Rough figures, taken from calculations and perturbed at random.

The valence offset (film less substrate) obtained with approximate r²SCAN+rVV10 with HSE06 band edges for a BaMg2Bi2(10-11)/As2Te3(001) heterostructure is about 0.6 eV.
This section concerns a MgF2(100)/SrO2(001) heterostructure, whose valence offset (film less substrate) in approximate r²SCAN+rVV10 with HSE06 band edges is about -5.31 eV.
Note on R-3c Cr2O3(10-11) on C2/c LiTa3O8(010): valence offset (film less substrate) with approximate r²SCAN+rVV10 with HSE06 band edges is 0.8 eV.
Density functional theory with approximate r²SCAN+rVV10 with HSE06 band edges puts the valence offset (film less substrate) for a GeSe(001)/Ge2Sb2Te5(0001) heterostructure at -0.2 eV.
As for a GeSb2Te4(0001)/MgS(100) heterostructure, the valence offset (film less substrate) with approximate r²SCAN+rVV10 with HSE06 band edges comes out at about 1.07 eV.
If approximate r²SCAN+rVV10 with HSE06 band edges is used for a zinc-blende BN(110)/Cs2PtCl6(110) heterostructure, the resulting valence offset (film less substrate) is 0.90 eV.
For a Na2HgO2(001)/Ca3VN3(001) heterostructure, we find the approximate r²SCAN+rVV10 with HSE06 band edges valence offset (film less substrate) to be -0.9 eV.
The approximate r²SCAN+rVV10 with HSE06 band edges prediction for the valence offset (film less substrate) of an AgScSe2(10-12)/SrCaGe(001) heterostructure is about -1.22 eV.
If approximate r²SCAN+rVV10 with HSE06 band edges is used for a Li2O(111)/PrAlO3(0001) heterostructure (remark: 4f levels left out), the resulting valence offset (film less substrate) is 2.28 eV.
Modelling P-3m1 Tm2O2S(0001) on I4/mcm SrS2(100) (remark: 4f levels left out) with approximate r²SCAN+rVV10 with HSE06 band edges, one finds that the valence offset (film less substrate) is about -1.8 eV.
Our approximate r²SCAN+rVV10 with HSE06 band edges estimate of the valence offset (film less substrate) for a SnSb2Te4(0001)/SrGeTeO6(11-22) heterostructure is about 3.0 eV.
Applied to a LaNbO4(110)/CaSO4(001) heterostructure, approximate r²SCAN+rVV10 with HSE06 band edges gives the valence offset (film less substrate) as about 1.64 eV.
According to approximate r²SCAN+rVV10 with HSE06 band edges, the valence offset (film less substrate) for a ZnSiAs2(110)/RbHgF3(110) heterostructure equals about 2.52 eV.
With the approximate r²SCAN+rVV10 with HSE06 band edges functional, the valence offset (film less substrate) for a Ba2ZnBi2(010)/hexagonal CdS(11-20) heterostructure works out to 1.95 eV.
The approximate r²SCAN+rVV10 with HSE06 band edges value of the valence offset (film less substrate) for Fm-3m Li2O(111) on Pnma LaInO3(110) is about -0.78 eV.
